Predictions of a model fitted to DFT for possibly hypothetical materials (not simulated directly).

Calculations on the (11-2) face of PS2 (P2_1) (from the bulk band edges) with ML-r2SCAN+rVV10 yield an ionization potential (IP) of 5.96 eV. With ML-HSE, we obtain for the (001) face of cesium magnesium phosphate (Pnma) (from the bulk band edges) an ionization potential (IP) of 6.71 eV. With ML-HSE, we obtain for the (110) face of MgAg2GeSe4 (I-42m) (from the bulk band edges) an ionization potential (IP) of 6.27 eV. Calculations on the (130) face of Sb3PS6 (Cmc2_1) (from the bulk band edges) with ML-HSE yield an ionization potential (IP) of 6.16 eV. Calculations on the (11-20) face of Hg2Cd8Mg5Te13Se2 (R3m) (from the bulk band edges) with ML-r2SCAN+rVV10 yield an ionization potential (IP) of 5.45 eV. Calculations on the (13-1) surface of AgAlS2 (C2/c) (from the bulk band edges) with ML-HSE yield an ionization potential (IP) of 6.66 eV. With ML-r2SCAN+rVV10, we obtain for the (100) surface of Ge2SSe (Pmc21) (from the bulk band edges) an ionization potential (IP) of 5.06 eV. Calculations on the (010) surface of RbNaCuSi4O10 (P-1) (from the bulk band edges) with ML-HSE yield an ionization potential (IP) of 6.56 eV. With ML-r²SCAN, we obtain for the (010) surface of AlPO4·2H2O (P21/c) (from the bulk band edges) an ionization potential (IP) of 7.81 eV. Calculations on the (010) surface of NiIn2GeO6 (Pc) (from the bulk band edges) with ML-r2SCAN+U yield an ionization potential (IP) of 6.98 eV. Calculations on the (30-2) surface of C2H16B9N (P21) (from the bulk band edges) with ML-r²SCAN yield an ionization potential (IP) of 6.83 eV. With ML-HSE, we obtain for the (30-1) face of Ga3Y3Li2O12 (C2) (from the bulk band edges) an ionization potential (IP) of 7.09 eV. With ML-r²SCAN, we obtain for the (100) surface of SnMo2O8 (C2/c) (from the bulk band edges) an ionization potential (IP) of 9.09 eV. With ML-r2SCAN+U, we obtain for the (101) surface of ScSiO3 (P41212) (from the bulk band edges) an ionization potential (IP) of 6.02 eV. With ML-HSE, we obtain for the (111) surface of ScIn3O6 (Ia-3) (from the bulk band edges) an ionization potential (IP) of 7.44 eV. Calculations on the (-111) face of V2FeO5 (P-1) (from the bulk band edges) with ML-r2SCAN+U yield an ionization potential (IP) of 5.38 eV.